Surrogate-model predictions

Task: estimate the surrogate r²SCAN+rVV10 result for the PtO₂(010) [Pnnm]/Sr₂PdO₃(001) [Immm] interface.
Answer: interfacial work of separation 1.27 J m⁻²

Q: What does surrogate r²SCAN+rVV10 give for the FePt(001) [P4/mmm]/Zr₃GeO₈(001) [I4̄2m] interface (remark: this method failed a lab check: work of separation)?
A: The interfacial work of separation is 2.25 J m⁻².

Q: What does surrogate r²SCAN+rVV10 give for the Co₂AlSi₂(0001) [P3̄m1]/BAs(110) [F4̄3m] interface (remark: this method failed a lab check: work of separation)?
A: The interfacial work of separation is 1.64 J m⁻².

Task: estimate the surrogate r²SCAN+rVV10 result for Pnma CaTiO3(010) on P2/c YTaO4(001).
Answer: interfacial work of separation 2.01 J m⁻²

Task: estimate the surrogate r²SCAN+rVV10 result for the Sr₂PdO₃(001) [Immm]/AlP(110) [F4̄3m] interface.
Answer: interfacial work of separation 1.01 J m⁻²

Q: What does surrogate r²SCAN+rVV10 give for P4/mmm MnPd(101) on C2/m Pt3Si(10-1)?
A: The interfacial work of separation is 3.45 J m⁻².

Task: estimate the surrogate r²SCAN+rVV10 result for the SrTl(100) [Pm3̄m]/AlSb(100) [F4̄3m] interface (remark: this method failed a lab check: work of separation).
Answer: interfacial work of separation 1.73 J m⁻²

Q: What does surrogate r²SCAN+rVV10 give for the Ru(0001) [P6₃/mmc]/B₆O(0001) [R3̄m] interface (remark: this method failed a lab check: work of separation)?
A: The interfacial work of separation is 4.67 J m⁻².

Task: estimate the surrogate r²SCAN+rVV10 result for P6/mmm CoSn(0001) on Fddd RuGa2(001) (remark: this method failed a lab check: work of separation).
Answer: interfacial work of separation 4 J m⁻²

Task: estimate the surrogate r²SCAN+rVV10 result for the ThNi₂(101̄1) [P6/mmm]/Lu(101̄1) [P6₃/mmc] interface.
Answer: interfacial work of separation 2.9 J m⁻²

Task: estimate the surrogate r²SCAN+rVV10 result for the CuInSe₂(101) [I4̄2d]/Ba₂NF(0001) [R3̄m] interface.
Answer: interfacial work of separation 0.74 J m⁻²

Task: estimate the surrogate r²SCAN+rVV10 result for the Ho(101̄0) [P6₃/mmc]/FePt(101) [P4/mmm] interface.
Answer: interfacial work of separation 3.76 J m⁻²

Task: estimate the surrogate r²SCAN+rVV10 result for P6/mmm ThNi2(10-11) on Fm-3m TiN(100).
Answer: interfacial work of separation 1.9 J m⁻²

Q: What does surrogate r²SCAN+rVV10 give for the PrB₆(111) [Pm3̄m]/InF₃(011̄2) [R3̄c] interface (remark: this method failed a lab check: work of separation)?
A: The interfacial work of separation is 0.9 J m⁻².

Q: What does surrogate r²SCAN+rVV10 give for the Se(101̄0) [P3₁21]/RbHoSe₂(101̄1) [R3̄m] interface?
A: The interfacial work of separation is 0.36 J m⁻².

Q: What does surrogate r²SCAN+rVV10 give for Nb(110) bonded to TiAl-terminated antiperovskite-structured Ti₃AlC(001) (remark: this method has passed no lab check, and failed one on pairs that react)?
A: The interfacial work of separation is 3.41 J m⁻².

Task: estimate the surrogate r²SCAN+rVV10 result for the TbAs(100) [Fm3̄m]/C(0001) [P6₃/mmc] interface.
Answer: interfacial work of separation 0.15 J m⁻²

Task: estimate the surrogate r²SCAN+rVV10 result for the Sb₂Te₃(0001) [R3̄m]/Sr₃GaN₃(0001) [P6₃/m] interface.
Answer: interfacial work of separation 0.58 J m⁻²

Q: What does surrogate r²SCAN+rVV10 give for the ZnTiO₃(101̄4) [R3̄]/Y₂Si₂O₇(110) [C2/m] interface?
A: The interfacial work of separation is 1.51 J m⁻².

Q: What does surrogate r²SCAN+rVV10 give for Fddd Ag2SO4(011) on P21/m TiS3(10-1)?
A: The interfacial work of separation is 0.63 J m⁻².

Task: estimate the surrogate r²SCAN+rVV10 result for the KTaO₃(110) [Pm3̄m]/FeP₂(010) [Pnnm] interface.
Answer: interfacial work of separation 0.88 J m⁻²

Q: What does surrogate r²SCAN+rVV10 give for the Nb₆C₅(110) [C2/m]/InP(110) [F4̄3m] interface (remark: this method failed a lab check: work of separation)?
A: The interfacial work of separation is 1.96 J m⁻².

Task: estimate the surrogate r²SCAN+rVV10 result for the Ti₃InN(111) [Pm3̄m]/Cs(110) [Im3̄m] interface.
Answer: interfacial work of separation 0.9 J m⁻²

Q: What does surrogate r²SCAN+rVV10 give for the RuO₂(110) [P4₂/mnm]/LaSF(001) [P4/nmm] interface (remark: this method failed a lab check: work of separation)?
A: The interfacial work of separation is 1.09 J m⁻².